Within ML-r2SCAN+rVV10, Mg2P2Se6 [No. 148] (at a temperature of 300 K) is found to have a lattice heat diffusivity of 3.03 mm²/s.
Within ML-r2SCAN meta-GGA, NbMnB [No. 189] is found to have an atomic volume of 11.0 Å3/atom.
Within ML-r2SCAN meta-GGA, Sr6Li2Ca9La3Mg20 [No. 111] is found to have a light transmittance τv of a 10 nm layer of 44.2 %.
Ag7CoF12 [No. 225] was studied in ML-r2SCAN+U, where its modulus of hydrostatic compression equals 71 GPa.